Machine-learning estimates, not calculations

[ML-estimated HSE06] 4H-SiC, nearest-neighbour configuration of one Zr atom in place of a host Si atom and Zn substituting for Si: pair binding energy at total charge 0 = 0.17 eV
[ML-predicted HSE06] c-Si, vacancy of Si next to interstitial Co: stabilization energy of the pair in v_Si(-2) + Co_i(0) → v_Si–Co_i(-2) = 2.01 eV
[estimated HSE06] diamond (C), complex of indium substituting for carbon and titanium on the carbon site: binding energy (positive if they attract) (In_C(0) + Ti_C(0) → In_C–Ti_C(0)) = 2.39 eV
[estimated HSE06] α-quartz SiO2 in P3221, Ga_Si-Sn_Si complex: fixed-charge binding energy for Ga_Si(+1) + Sn_Si(0) → Ga_Si–Sn_Si(+1) = 0.17 eV
[surrogate HSE06] monoclinic HfO2, carbon in place of one hafnium atom next to a Nb_Hf substitution: fixed-charge binding energy (q = +3) = 0.19 eV
[ML-HSE06] InGaZnO4 in P2/m, complex of sodium replacing an indium atom and niobium on the zinc site, an ordered alloy: binding energy (positive if they attract) (Na_In(-2) + Nb_Zn(+2) → Na_In–Nb_Zn(0)) = 1.39 eV
[surrogate HSE06] zinc-blende CdTe, one Co atom in an interstitial position in the first coordination shell of the O interstitial: binding energy, neutral complex from neutral partners = 0.27 eV
[ML-estimated HSE06] BN in F-43m, Ga on B's site next to In on B's site: fixed-charge binding energy (q = -1) = -0.2 eV
[surrogate HSE06] CaF2 in Fm-3m, Na atom occupying a Ca site paired with Ta at a Ca site: complex binding energy, Na_Ca(-1) + Ta_Ca(-2) → Na_Ca–Ta_Ca(-3) = -0.62 eV
[ML-HSE06] rutile SnO2, nearest-neighbour pair of interstitial Ni and the Sb_Sn substitutional defect: reaction energy gain for Sb_Sn(+1) + Ni_i(0) → Sb_Sn–Ni_i(+1) = 0.14 eV
[ML-HSE06] bulk 2H-WS2, first-neighbour pair formed by the Cl_i defect and the Ti_W substitutional defect: reaction energy gain for Ti_W(-1) + Cl_i(+1) → Ti_W–Cl_i(0) = 1.28 eV
[ML-HSE06] anatase TiO2 in I41/amd, I on O's site next to Si on Ti's site: Fermi-level-dependent binding energy at the host's own trapped hole's level = 0.88 eV